Calculated results with some random noise added

Task: estimate the approximate HSE06 result for the nearest-neighbour configuration of C on the Si sublattice and S at a site normally held by C in 4H-SiC (remark: C_Si–S_C can rearrange into a lower defect).
Answer: binding energy (positive if they attract) (C_Si(0) + S_C(+1) → C_Si–S_C(+1)) 2.06 eV

Task: estimate the approximate r2SCAN result for interstitial Hf in charge state +4 in bixbyite In2O3 (remark: In r2SCAN a form with the displaced host atom further from the guest, or the host further rearranged, lies up to 0.9 eV below the lowest compact form).
Answer: diffusion barrier (in all three dimensions) 1.6 eV

Task: estimate the approximate HSE06 result for N on the O site beside a F_O substitution in zircon-type HfSiO4 (remark: F_O–N_O(+5) may not be converged; the host may rearrange around F_O–N_O(+5)).
Answer: binding energy (positive if they attract) (F_O(+1) + N_O(+4) → F_O–N_O(+5)) -1.64 eV

Q: What does approximate HSE06 give for aluminum replacing a zirconium atom next to a Mg_Zr substitution in monoclinic ZrO2 (remark: the host may rearrange around Al_Zr–Mg_Zr(+2); the host may rearrange around Al_Zr–Mg_Zr(+1))?
A: The distance of the +2/+1 level below the conduction band is 4.94 eV.

Task: estimate the approximate HSE06 result for the Li_Zn-V_In pair in crystalline InGaZnO4, with Ga and Zn ordered in rows (remark: the host may rearrange around Li_Zn–v_In(-1); Li_Zn–v_In can rearrange into a lower defect).
Answer: E(-1/-3) − E_VBM 2 eV

Q: What does approximate HSE06 give for the O_S-V_W complex in 2H-WS2?
A: The binding energy (positive if they attract) (Fermi level at mid-gap) is 0.57 eV.

Task: estimate the approximate HSE06 result for a single N vacancy directly beside an empty B lattice site in h-BN in P63/mmc (remark: v_B can rearrange into a lower defect).
Answer: binding energy (attraction positive) for v_B(-1) + v_N(+1) → v_B–v_N(0) 4.38 eV

Q: What does approximate r2SCAN give for the Pt interstitial, q = 0 in Y2O3 in Ia-3 (bixbyite)?
A: The migration barrier (in all three dimensions) is 1.56 eV.